formula & space group & method & result \\
\hline
Ta$_8$Si$_2$AsPC$_4$ & R$\bar{3}$m, #166 & ML-r2SCAN & A^U 0.85 \\
VNa$_3$OSe$_3$ & Cmc2$_1$, #36 & ML-r2SCAN shifted to the HSE06 gap & birefringence Δn at 589 nm 0.51 \\
AlAgSe$_4$ (aluminum silver selenide) & P2$_1$2$_1$2$_1$, #19 & ML-r2SCAN+rVV10 & bulk modulus 31 GPa \\
PtN$_4$Zn$_5$ & P4/mmm, #123 & ML-r2SCAN & daylight transmittance of a 10 nm film 60.4 % \\